Machine-learning estimates, not calculations

[ML-predicted r2SCAN] C in Fd-3m, vacancy-assisted Sr on C sites (with V_C) in charge state -2, diamond-cubic: diffusion barrier = 8.35 eV
[estimated HSE06] θ-Al2O3, Ag at a site normally held by Al in the first coordination shell of one Hf atom in place of a host Al atom (remark: shallow levels aren't counted): E_C − ε(-1/-3) = 0.1 eV
[ML-HSE06] α-quartz SiO2 in P3221, nearest-neighbor pair of an extra, interstitial F atom and an extra, interstitial Cu atom (remark: shallow levels aren't counted): thermodynamic charge transition level (0/-2) from the valence band = 6.74 eV
[ML-predicted HSE06] hexagonal La2O3 in P-3m1, single O interstitial adjacent to the Cu interstitial: binding energy in the neutral charge state = 3.16 eV
[ML-r2SCAN] zircon, ZrSiO4, interstitial In atoms, q = +3: migration enthalpy = 0.36 eV
[ML-r2SCAN] 4H-SiC, As in interstitial configuration, q = +1: diffusion barrier = 2.2 eV
[ML-estimated HSE06] zinc-blende ZnS in F-43m, single C interstitial in the first coordination shell of Cl occupying one S site (remark: shallow levels aren't counted): depth of the 0/-1 level below the CBM = 1.31 eV
[ML-HSE06] bixbyite In2O3, Y on In's site next to Zn on In's site (remark: shallow levels aren't counted): 0/-1 level relative to the VBM = 0.89 eV